Machine-learning estimates, not calculations

formula	system	method	remark	result
diamond	1NN complex of N substituting for C with O substituting for C	surrogate HSE06	shallow levels aren't counted	transition level above valence band (0/-1) 3.42 eV
zinc-blende ZnTe	nearest-neighbor pair of an extra, interstitial Li atom and Ta at a Zn site	estimated HSE06	shallow levels aren't counted	transition level for +2/+1 relative to the VBM 1.3 eV